Neural-network predictions:

We ran ML-r²SCAN with HSE06's shift on Al2O3–In2O3 glass (62 mol% Al2O3, 38 mol% In2O3) (remark: a learned potential made the glass; this method failed a lab check) and found that its estimated E_Tauc is 3.42 eV.